Surrogate-model predictions

We ran ML-estimated r²SCAN+rVV10 on P4/mmm TiAl(001) on R-3c Al2O3(01-12) (remark: this method failed a lab check: work of separation) and found that its ideal work of separation is 2.17 J/m2.
We ran ML-estimated r²SCAN+rVV10 on PbZrO3(001) grown on LaCuO2(01-12) and found that its ideal work of separation is 1.33 J/m2.
When Ag2ZnSnS4(001) grown on NaCl(100) is calculated with ML-estimated r²SCAN+rVV10, the ideal work of separation is 0.42 J/m2.
When Cu3Au(100) grown on Rh2O3(100) is calculated with ML-estimated r²SCAN+rVV10 (remark: this method failed a lab check: work of separation), the ideal work of separation is 2.61 J/m2.
We ran ML-estimated r²SCAN+rVV10 on Cmcm YGe3(001) on R-3m RbTbS2(0001) (remark: this method failed a lab check: work of separation) and found that its ideal work of separation is 0.28 J/m2.
When NbB(010) grown on Co2FeAl(110) is calculated with ML-estimated r²SCAN+rVV10, the ideal work of separation is 4.23 J/m2.
We ran ML-estimated r²SCAN+rVV10 on GeAsSe(001) grown on Ba2HfS4(001) and found that its ideal work of separation is 0.32 J/m2.
We ran ML-estimated r²SCAN+rVV10 on Nb21S8(100) grown on WSe2(0001) (remark: this method failed a lab check: work of separation) and found that its ideal work of separation is 0.91 J/m2.
We ran ML-estimated r²SCAN+rVV10 on Fm-3m NbC(100) on Fd-3m LiZn(111) and found that its ideal work of separation is 1.39 J/m2.
When P42/mnm CoGa3(111) on I41/amd Mo2N(100) is calculated with ML-estimated r²SCAN+rVV10, the ideal work of separation is 2.88 J/m2.
We ran ML-estimated r²SCAN+rVV10 on Pt(111) grown on PrAlO3(0001) (remark: this method failed a lab check: work of separation) and found that its ideal work of separation is 1.17 J/m2.
When Cu3Sn(100) grown on As(0001) is calculated with ML-estimated r²SCAN+rVV10, the ideal work of separation is 0.86 J/m2.
When FeRh(110) grown on K2PdCl4(201) is calculated with ML-estimated r²SCAN+rVV10 (remark: this method failed a lab check: work of separation), the ideal work of separation is 1.1 J/m2.
When YMg(110) grown on TaN(11-20) [P-62m] is calculated with ML-estimated r²SCAN+rVV10, the ideal work of separation is 3.31 J/m2.
When SrO(100) grown on CaTiO3(001) is calculated with ML-estimated r²SCAN+rVV10, the ideal work of separation is 0.69 J/m2.
When Ag(110) grown on ZrRu(110) is calculated with ML-estimated r²SCAN+rVV10, the ideal work of separation is 2.77 J/m2.